Machine-learning estimates, not calculations

{"compound": "R-3m NaLuS2(10-14) on Fddd Sc2Te3(001)", "method": "ML-predicted r2SCAN+rVV10", "interfacial work of separation [J m-2]": 0.49}
{"compound": "orthorhombic Si2N2O(110) on cubic BAs(110)", "method": "ML-predicted r2SCAN+rVV10", "interfacial work of separation [J m-2]": 1.83}